Surrogate-model predictions

Q: What does surrogate r2SCAN+rVV10 give for orthorhombic Li2PdO2(011) on top of cubic C(111)?
A: The work of separation is 0.72 J/m².

Q: What does surrogate r2SCAN+rVV10 give for tetragonal Ti5Te4(100) on top of trigonal Sb2Te(0001)?
A: The work of separation is 0.27 J/m².

Task: estimate the surrogate r2SCAN+rVV10 result for rhombohedral PdCoO2(0001) on top of cubic ZrIr3(100).
Answer: work of separation 5.43 J/m²

Task: estimate the surrogate r2SCAN+rVV10 result for CsCl-type ErMg(110) on top of monoclinic Lu2WO6(100) (remark: this method failed a lab check: work of separation).
Answer: work of separation 2.49 J/m²